{"compound": "Ba₂XeO₆", "space_group": "P3̄m1", "method": "ML-r2SCAN+rVV10", "volume [A^3/atom]": 15.1}
{"compound": "ZnPdZr", "space_group": "I4mm", "method": "ML-r²SCAN", "volume [A^3/atom]": 17.0}
{"compound": "SnZnCu₂O₄", "space_group": "P4/mmm", "method": "ML-r²SCAN", "volume [A^3/atom]": 12.3}
{"compound": "Pd₆IrNi₂₅Sc₉Mg₃", "space_group": "I4/mmm", "method": "ML-r²SCAN", "volume [A^3/atom]": 13.3}